Estimated by a model fitted to DFT

P63/mmc Mg(0001) on Pm-3n Nb3Sn(110) | estimated r2SCAN+rVV10 | work of separation: 2.52 J/m²
LaTe(100) [Fm-3m]/Ba2Nb5O9(001) [P4/mmm] junction | estimated r2SCAN+rVV10 | work of separation: 1.16 J/m²